Values estimated by a neural network for real and hypothetical materials

When TiP2S6 [Fdd2] is calculated with ML-r²SCAN, the phonon cutoff frequency is 625 cm⁻¹.

When NiPr2SrO5 [I4/mcm] is calculated with ML-r²SCAN, the vib. free energy (298 K) is 11 meV/atom.

We ran ML-r²SCAN on Zn3Ag3Pd2 [Pmmm] and found that its ε2^inter(1 eV) is 20.0.

When RhPt2NbTi2Se9 [C2/m] is calculated with ML-r²SCAN, the net magnetization is 0.000 μB per atom.